Estimates for ideal, clean interfaces

orthorhombic PtGe2(010) grown on tetragonal AgGaS2(101)
functional: ML-r²SCAN+rVV10
remark: this method failed a lab check: work of separation
work of separation W_sep: 1.03 J m⁻²

film of Ba(110) on Al-terminated 211 MAX-type Ta2AlC(0001)
functional: ML-r²SCAN+rVV10
remark: this method has passed no lab check, and failed one on pairs that react
work of separation W_sep: 1.75 J m⁻²